ML estimates for known or invented materials (not simulated directly):

Calculations on SrY2BMo2Pd4Ru2 [P4/mmm, No. 123] with ML-r2SCAN yield an imaginary part of the dielectric constant due to interband transitions at 0.75 eV of 37.